Estimates, from a fitted model

ML-estimated Debye characteristic temperature [K]:
YbRbAu4 (space group F-43m) | 139
Mn2.15Ir4.25B2Pt0.75 | 296
Ba0.89Ni0.8Ir3.2P12 | 406
Zn0.98Fe0.02S | 340
Cu0.82Mn0.18O | 339
LaFePO0.9F0.1 | 360
Mn2.15Ir5B1.85Sn0.15 | 295
ReNdO4 | 414
IrGdGe2 | 243
Fe5Ca | 375
Ti2GeRh3 (space group R-3m) | 380
Ir0.17Ru0.83 | 508
AlNd3C | 266
MgPt4Lu | 251
TmI (space group Pm-3m) | 167
Mg1.95Li0.05Ge0.8Sn0.2 | 443
Nd0.196Pr0.784Sb0.81Te1.21 | 214
Ta0.91Hf0.09 | 248
PdFe0.2694O0.6286Ni0.972As2 | 258
Sr2Zn0.04Pd2.96B | 235
Zn2V | 389
Ir0.4Rh0.6 | 460
CaTaTe4 | 162
SnSrN | 250